Machine-learning estimates, not calculations

Crystal & Theory & Remark & Work per unit area to separate the interface into two free surfaces [J m⁻²] \\
\hline
Pm-3m TbZn(110) on C2/m Ga4GeO8(20-1) & ML-predicted r2SCAN+rVV10 & this method failed a lab check: work of separation & 1.49 \\
orthorhombic CaTi2O4(001) on a tetragonal TaRu(110) substrate & ML-predicted r2SCAN+rVV10 & - & 2.68 \\
FeB-type TiB(210) on a body-centered cubic Ta(110) substrate & ML-predicted r2SCAN+rVV10 & - & 4.68 \\
cubic YbHg(100) on a cubic Nb3Al2C(100) substrate & ML-predicted r2SCAN+rVV10 & - & 2.64 \\
rhombohedral BaNiF6(11-20) on a cubic GaN(110) substrate & ML-predicted r2SCAN+rVV10 & - & 0.89 \\
rhombohedral Ni3S2(10-11) on a tetragonal AgGaS2(101) substrate & ML-predicted r2SCAN+rVV10 & this method failed a lab check: work of separation & 0.68 \\
hexagonal Zr(10-11) on a rhombohedral perovskite CsGeI3(11-20) substrate & ML-predicted r2SCAN+rVV10 & this method failed a lab check: work of separation & 2.06 \\
matlockite-type CaHBr(001) on an orthorhombic Li2PdO2(001) substrate & ML-predicted r2SCAN+rVV10 & - & 0.27 \\
cubic LaMg(110) on a body-centered cubic Li(100) substrate & ML-predicted r2SCAN+rVV10 & - & 1.13 \\
hexagonal Co(0001) on a hexagonal Cr2AlC(10-10) substrate & ML-predicted r2SCAN+rVV10 & - & 2.63 \\
tetragonal W2B(101) on a body-centered tetragonal Pa(110) substrate & ML-predicted r2SCAN+rVV10 & - & 4.78 \\
Fm-3m Ir(111) on I4/mmm Sr2ZnN2(110) & ML-predicted r2SCAN+rVV10 & this method failed a lab check: work of separation & 2.05 \\